# Approximate values from a learned model for materials that may not exist (not simulated directly)

Compound; Symmetry; Case; Theory; Result
Ca2Au7Ga3; P2/m; -; ML-DFT-r2SCAN; intraband plasma energy at the r2SCAN level 5.4 eV
orthorhombic Ga2Te3; Imm2; T = 300 K; ML-r2SCAN+rVV10; phonon thermal conductivity of the isotopically pure crystal 4 W/m-K
orthorhombic La2MgBiSe5; Cmc21; -; ML-DFT-r2SCAN; estimated E_gap 0.0 eV
(010) orthorhombic ScAlP2 surface; Pmn21; -; ML-r2SCAN+rVV10; work function Φ 4.7 eV